Machine-learning estimates, not calculations

crystal, functional, remark, work of separation W_sep [J/m^2]
interface between TiAl(101) and BaF2(110) (fluorite structure), surrogate r2SCAN+rVV10, this method failed a lab check: a work of adhesion's change between two substrates, 0.63